Predictions of a model fitted to DFT for materials that may not exist (not simulated directly):

Cu2SiS3 (Cc), N on Si's site, in the growth that favours it most / ML-r2SCAN with HSE06 band edges (remark: further charges may be stable) / formation energy with Fermi level at valence band top (charge -1) 4.6 eV
Sr7K2Te8 (P-3m1), Sr-site Mg (Mg_Sr), in the growth environment that most promotes this defect / ML-r2SCAN+rVV10 with HSE06 band edges (remark: further charges may be stable) / formation energy with Fermi level at valence band top (charge -1) 3.5 eV
BaO (Fm-3m), Ba-site K (K_Ba), in the growth environment that most promotes this defect / ML-r2SCAN with HSE06 band edges (remark: further charges may be stable) / formation energy with Fermi level at valence band top (charge -1) 1.0 eV
Y2ZnS4 (Pnma), Br on S's site, in the growth that favours it most / ML-r2SCAN with HSE06 band edges (remark: further charges may be stable) / formation energy with Fermi level at valence band top (charge -1) 4.8 eV
BaP3 (C2/m), H interstitial defect (H_i), in the growth environment that most promotes this defect / ML-r2SCAN+rVV10 with HSE06 band edges (remark: further charges may be stable) / formation energy with Fermi level at valence band top (charge -1) 2.6 eV
HgCd3Zn2Gd2Cs2Se10 (C2/c), Se interstitial (Se_i), in the growth environment that most promotes this defect / ML-r2SCAN+rVV10 with HSE06 band edges (remark: further charges may be stable) / formation energy with Fermi level at valence band top (charge -1) 2.8 eV
InZn2AgTe4 (I-42m), Zn-site Al (Al_Zn), in the growth environment that most promotes this defect / ML-r2SCAN+rVV10 with HSE06 band edges (remark: further charges may be stable) / formation energy with Fermi level at valence band top (charge -1) 2.9 eV
RbSbS2 (P-1), H interstitial defect (H_i), in the growth environment that most promotes this defect / ML-r2SCAN+rVV10 with HSE06 band edges (remark: further charges may be stable) / formation energy with Fermi level at valence band top (charge -1) 2.9 eV
SnBeAg2Se4 (I-42m), Se-site N (N_Se), in the growth environment that most promotes this defect / ML-r2SCAN+rVV10 with HSE06 band edges (remark: further charges may be stable) / formation energy with Fermi level at valence band top (charge -1) 3.3 eV
Bi2TeSe2 (R-3m), H interstitial defect (H_i), in the growth environment that most promotes this defect / ML-r2SCAN+rVV10 with HSE06 band edges (remark: further charges may be stable) / formation energy with Fermi level at valence band top (charge -1) 2.7 eV
BeAg2GeSe4 (I-4), Ge-site N (N_Ge), in the growth environment that most promotes this defect / ML-r2SCAN with HSE06 band edges (remark: further charges may be stable) / formation energy with Fermi level at valence band top (charge -1) 4.2 eV
ZrSiO4 (I41/a), O-site N (N_O), in the growth environment that most promotes this defect / ML-r2SCAN with HSE06 band edges (remark: further charges may be stable) / formation energy with Fermi level at valence band top (charge -1) 4.8 eV